Machine-learning estimates, not calculations

Compound & Symmetry & Case & Method & Remark & Result \\
\hline
c-In$_2$O$_3$ & - & Hf$_\text{In}$-S$_\text{O}$ associate & ML-estimated HSE06 & - & binding energy of the complex ((Hf$_\text{In}$–S$_\text{O}$)$^{•••}$ formed from Hf$_\text{In}^{•}$ + S$_\text{O}^{••}$, positive if bound) -0.84 eV \\
diamond cubic Si & Fd-3m & interstitial C next to interstitial Co & surrogate HSE06 & - & binding energy of the complex (neutral defects, positive if bound) 1.56 eV \\
α-Al2O3 & R-3c & Li on Al's site next to interstitial O & ML-HSE06 & shallow levels aren't counted & (0/-) charge transition level above the VBM 1.73 eV \\
α-quartz GeO$_2$ & P3$_1$21 & O-vacancy-assisted migration of O-site Se, doubly positive & ML-estimated HSE06 & - & migration barrier 3.05 eV \\
low quartz (SiO$_2$) & - & Cu$_\text{i}$-Fe$_\text{i}$ associate & surrogate HSE06 & - & binding energy of the complex (neutral defects, positive if bound) 1.29 eV \\
InGaZnO$_4$ & P2/m & Hf$_\text{In}$-I$_\text{O}$ associate, alloy in an ordered configuration & ML-HSE06 & - & binding energy of the complex ((Hf$_\text{In}$–I$_\text{O}$)$^{•••}$ formed from Hf$_\text{In}^{•}$ + I$_\text{O}^{••}$, positive if bound) -0.53 eV \\
HfO2 & Pca21 & F on O's site next to Mo on Hf's site & ML-estimated HSE06 & - & binding energy of the complex (neutral defects, positive if bound) 1.36 eV \\
hexagonal La$_2$O$_3$ & P$\bar{3}$m1 & interstitial Pt diffusion, singly positive & ML-predicted HSE06 & - & migration barrier 1.18 eV \\